These calculated values have been blurred a little, so none is exact.

The approximate HSE06 prediction for the E_bind (neutral defects, > 0 is attractive) of a defect pair of a Sn atom occupying a Ge lattice site and a C atom occupying a Si lattice site in zinc blende SiGe (chemically ordered alloy) (remark: C_Si–Sn_Ge(0) can rearrange into a lower defect; C_Si(0) can rearrange into a lower defect; Sn_Ge(0) can rearrange into a lower defect) is 0.47 eV.
For a system consisting of S on O's site next to S on O's site in wurtzite ZnO (P63mc), the approximate HSE06 E_bind (neutral defects, > 0 is attractive) is -0.49 eV.
Approximate HSE06 predicts the E_bind (neutral defects, > 0 is attractive) for a defect pair of a missing O atom and a Zn atom occupying an Al lattice site in sapphire (aluminium oxide) to be 4.6 eV.
If approximate HSE06 is used for a defect pair of a P atom occupying a Si lattice site and a Ge atom occupying a Si lattice site in quartz (silicon(IV) oxide) (P3221), the resulting E_bind (neutral defects, > 0 is attractive) is 1.0 eV.
The approximate HSE06 functional places the E_bind (neutral defects, > 0 is attractive) for a defect pair of a Si atom occupying a Hf lattice site and a F atom occupying an O lattice site in ferroelectric orthorhombic hafnium dioxide at about 1.6 eV.
Using approximate HSE06, we find that the E_bind (neutral defects, > 0 is attractive) for a defect pair of a missing Sn atom and an Y atom occupying a Sn lattice site in α-tin(II) oxide (P4/nmm) is 1.58 eV.
The approximate HSE06 prediction for the E_bind (neutral defects, > 0 is attractive) of a defect pair of a Hf atom occupying a Ga lattice site and a Be atom occupying a Ga lattice site in beta-gallia (C2/m) is about 3.68 eV.
Using approximate HSE06, we find that the E_bind (neutral defects, > 0 is attractive) for a defect pair of a H interstitial defect and a Si atom occupying an Al lattice site in θ-aluminium oxide is 3.83 eV.
What does approximate HSE06 give for the E_bind (neutral defects, > 0 is attractive) of As on Ga's site next to O on As's site in zinc-blende GaAs (F-43m)? 1.88 eV.
For a defect pair of a substitutional In impurity and a substitutional Ge impurity in diamond cubic elemental silicon (remark: Ge_Si–In_Si(0) may not be converged), the E_bind (neutral defects, > 0 is attractive) expected from approximate HSE06 is about -0.4 eV.
Note that the approximate HSE06 E_bind (neutral defects, > 0 is attractive) for a defect pair of a missing O atom and an Al atom occupying a Hf lattice site in monoclinic hafnium dioxide (P21/c) is about 3.24 eV.
